Neural-network predictions for materials that may not exist

CrN(100) grown on BaAu<sub>2</sub>O<sub>4</sub>(112)
functional: ML-r²SCAN+rVV10
remark: this method failed a lab check
work of separation: 2.36 J/m²

P-43n Ag3PO4(110) on P42/mnm MgF2(110)
functional: ML-r²SCAN+rVV10
remark: this method failed a lab check
work of separation: 0.75 J/m²

Ba<sub>3</sub>SnO(100) grown on Au(111)
functional: ML-r²SCAN+rVV10
remark: this method failed a lab check
work of separation: 1.99 J/m²

AgScO<sub>2</sub>(01-12) grown on SiC<sub>2</sub>N<sub>4</sub>(110)
functional: ML-r²SCAN+rVV10
remark: this method failed a lab check
work of separation: 0.59 J/m²

F-43m CdSe(100) on Pnma LaAsTe(100)
functional: ML-r²SCAN+rVV10
remark: this method failed a lab check
work of separation: 1.07 J/m²

Li(110) grown on Gd<sub>3</sub>NbO<sub>7</sub>(100)
functional: ML-r²SCAN+rVV10
remark: this method failed a lab check
work of separation: 1.67 J/m²

Al<sub>2</sub>TiO<sub>5</sub>(010) grown on AlInN<sub>2</sub>(100) [wurtzite (11-20)]
functional: ML-r²SCAN+rVV10
remark: this method failed a lab check
work of separation: 1.82 J/m²

Ta<sub>2</sub>C(01-11) grown on Cu(110), fit 3
functional: ML-r²SCAN+rVV10
remark: this method failed a lab check
work of separation: 3.36 J/m²

Mo(110) grown on Cu<sub>2</sub>ZnSnS<sub>4</sub>(100)
functional: ML-r²SCAN+rVV10
remark: this method failed a lab check
work of separation: 2.79 J/m²

GeSe(001) grown on Cu<sub>3</sub>VSe<sub>4</sub>(110)
functional: ML-r²SCAN+rVV10
remark: this method failed a lab check
work of separation: 0.59 J/m²

Fd-3m MgSc2S4(100) on Pnma Sr3SiO(001), fit 2
functional: ML-r²SCAN+rVV10
remark: this method failed a lab check
work of separation: 1.41 J/m²

Ba<sub>3</sub>SnO(110) grown on V<sub>3</sub>B<sub>4</sub>(001)
functional: ML-r²SCAN+rVV10
remark: this method failed a lab check
work of separation: 1.27 J/m²

ScPd<sub>3</sub>(100) grown on GeAsSe(001)
functional: ML-r²SCAN+rVV10
remark: this method failed a lab check
work of separation: 1.67 J/m²

Fd-3m ZnAl2S4(100) on Pnma MoGe2(001)
functional: ML-r²SCAN+rVV10
remark: this method failed a lab check
work of separation: 1.60 J/m²

NbTe<sub>2</sub>(20-1) grown on LuNbO<sub>4</sub>(010)
functional: ML-r²SCAN+rVV10
remark: this method failed a lab check
work of separation: 0.32 J/m²

AlB<sub>2</sub>(0001) grown on YBO<sub>3</sub>(100)
functional: ML-r²SCAN+rVV10
remark: this method failed a lab check
work of separation: 1.20 J/m²

CoCr<sub>2</sub>O<sub>4</sub>(100) grown on Sr<sub>3</sub>Ti<sub>2</sub>O<sub>7</sub>(001)
functional: ML-r²SCAN+rVV10
remark: this method failed a lab check
work of separation: 1.64 J/m²

PbF<sub>2</sub>(111) grown on InGaO<sub>3</sub>(0001), fit 2
functional: ML-r²SCAN+rVV10
remark: this method failed a lab check
work of separation: 1.06 J/m²

PaIr<sub>3</sub>(100) grown on SrPd<sub>5</sub>(10-10)
functional: ML-r²SCAN+rVV10
remark: this method failed a lab check
work of separation: 4.54 J/m²

Pd<sub>2</sub>Si(10-10) grown on Pd(111)
functional: ML-r²SCAN+rVV10
remark: this method failed a lab check
work of separation: 3.90 J/m²

ZnSnAs<sub>2</sub>(110) grown on Nb<sub>4</sub>AlC<sub>3</sub>(0001)
functional: ML-r²SCAN+rVV10
remark: this method failed a lab check
work of separation: 2.86 J/m²

HfH<sub>2</sub>(101) grown on KMgF<sub>3</sub>(100)
functional: ML-r²SCAN+rVV10
remark: this method failed a lab check
work of separation: 0.63 J/m²

BaSe(100) grown on AlP(111)A
functional: ML-r²SCAN+rVV10
remark: this method failed a lab check
work of separation: 0.80 J/m²

MgCl<sub>2</sub>(0001) grown on Cu<sub>2</sub>CdSnTe<sub>4</sub>(001)
functional: ML-r²SCAN+rVV10
remark: this method failed a lab check
work of separation: 0.18 J/m²